Formula, Symmetry, Method, Modulus of rigidity (G) [GPa]
Li8Cr3Si6F6, I4/mmm, ML-r2SCAN+rVV10, 71
tetragonal Gd₂TaNbO₈, "I4₁/amd, tetragonal", ML-r2SCAN, 46.8
rhombohedral Ge₃W₂O₁₂, "R3̄c, rhombohedral", ML-r2SCAN, 53
orthorhombic HfMn₂SiC, "Cmcm, orthorhombic", ML-r2SCAN, 97
rhombohedral Tm₃YO₆, "R3̄, rhombohedral", ML-r2SCAN, 68
SrBa2TeSe2, P-3m1, ML-r2SCAN+rVV10, 24.0
monoclinic Ba₂ErV₃O₁₁, "P2₁/c, monoclinic", ML-r2SCAN, 31.0
tetragonal V₅W₄Rh, "P4/mmm, tetragonal", ML-r2SCAN, 80
K10Re2Ni2O15, P42/nmc, ML-r2SCAN, 17.8
orthorhombic MgBe₃O₄, "Pmn2₁, orthorhombic", ML-r2SCAN, 112
orthorhombic BaPd₅Ga₂, "Immm, orthorhombic", ML-r2SCAN, 39.4
hexagonal Tm₄Pa₃FeBr₂, "P6₃/mmc, hexagonal", ML-r2SCAN, 32.7
Mg2Ga2PN5, Cc, ML-r2SCAN, 97
tetragonal Ac₄Mg₁₂Al₄Si₄Ni₃C₂, "P4/mmm, tetragonal", ML-r2SCAN, 52
hexagonal NaMg₄Lu₉Zn₂B₂₄, "P6/mmm, hexagonal", ML-r2SCAN, 101
Mg6In5Ga, C2/m, ML-r2SCAN, 18.3